Values estimated by a neural network for materials that may not exist (not first-principles results)

(100)-oriented CuBiS<sub>2</sub> surface in I-42d, from the bulk band edges
functional: ML-DFT-r2SCAN
ionization potential: 4.54 eV

LaZn4 on SiGe(110)
functional: ML-DFT-r2SCAN
interface energy: 0.38 J/m²

Ni<sub>4</sub>Hg<sub>2</sub>ZnAl<sub>2</sub> in I4/mmm
functional: ML-DFT-r2SCAN
plasma frequency: 5.85 eV

junction between Ba<sub>0.5</sub>Sr<sub>0.5</sub>ZrO<sub>3</sub> and SrZrO<sub>3</sub>, pseudomorphic on LaAl<sub>0.25</sub>Sc<sub>0.75</sub>O<sub>3</sub>(001)
functional: an ML model of a dielectric-dependent hybrid + SOC
remark: this method failed a lab check
hole barrier from the first layer into the second: 0.06 eV